Machine-learning estimates, not calculations

ML-HSE06 predicts that B on C's site next to Mg on Si's site in 4H-SiC has a binding energy (positive if they attract) (B_C(-1) + Mg_Si(-2) → B_C–Mg_Si(-3)) of -1.76 eV.
ML-predicted HSE06 gives the first-neighbour pair formed by the Ca-on-Zn substitution and Hf substituting for Zn in wurtzite ZnO in P63mc a binding energy at E_F = mid-gap of 0.11 eV.
surrogate HSE06 gives the Ga_Hf-Sc_Hf pair in HfZrO4 in Pc (an ordered alloy) a reaction energy gain for Ga_Hf(-1) + Sc_Hf(-1) → Ga_Hf–Sc_Hf(-2) of -0.09 eV.
surrogate HSE06 predicts that a nearest-neighbor pair of interstitial nickel and a strontium atom occupying a magnesium site in MgO in Fm-3m has a binding energy in the neutral charge state of 0.21 eV.
estimated HSE06 gives C at an interstitial site and a single Ti atom replacing Al on neighbouring sites in α-Al2O3 in R-3c a neutral binding energy of 1.19 eV.
ML-HSE06 gives a nearest-neighbor pair of Re replacing a La atom and Cu at an Al site in rhombohedral LaAlO3 a stabilization energy of the pair in Cu_Al(-2) + Re_La(-1) → Cu_Al–Re_La(-3) of 0.19 eV.
estimated HSE06 predicts that a complex of substitutional Ge on the Si sublattice and Nb replacing a Si atom in Si2N2O in Cmc21 has a binding energy of the neutral pair of 0.12 eV.
ML-estimated HSE06 predicts that a nearest-neighbor pair of Sn replacing a Ga atom and F in place of one N atom in hexagonal GaN has a binding energy when E_F lies at the conduction band's bottom of 1.11 eV.
estimated HSE06 gives Ca in place of one Hf atom next to a Ni interstitial in monoclinic HfO2 a binding energy (positive if they attract) (Fermi level at the host's own trapped hole's level) of 0.08 eV.
ML-HSE06 predicts that a single O interstitial and a single Li interstitial on neighbouring sites in monoclinic ZrO2 has a pair binding energy at total charge +1 of 0.2 eV.
ML-estimated HSE06 gives interstitial Be next to interstitial Li in α-quartz SiO2 a neutral binding energy of 0.65 eV.
estimated HSE06 predicts that Sr on Y's site next to interstitial Cu in bixbyite Y2O3 has a fixed-charge binding energy for Sr_Y(-1) + Cu_i(+2) → Sr_Y–Cu_i(+1) of 0.74 eV.
ML-predicted HSE06 predicts that substitutional Nb on the B site paired with Mn substituting for B at nearest-neighbour distance in BN in F-43m has a neutral-state association energy of 2.65 eV.
surrogate HSE06 predicts that the nearest-neighbour configuration of the Mg_Ge substitutional defect and the N_i defect in rutile GeO2 has a binding energy (positive if they attract) (Mg_Ge(-2) + N_i(+1) → Mg_Ge–N_i(-1)) of 1.62 eV.
estimated HSE06 predicts that substitutional Si on the Ga site as a nearest neighbour of the Cl interstitial in β-Ga2O3 in C2/m has a binding energy (positive if they attract) (Si_Ga(+1) + Cl_i(-1) → Si_Ga–Cl_i(0)) of 0.52 eV.
estimated HSE06 predicts that the Be_Si-Sn_Si complex in silicon has a complex binding energy, Be_Si(-2) + Sn_Si(0) + h⁺ → Be_Si–Sn_Si(-1) of 0.47 eV.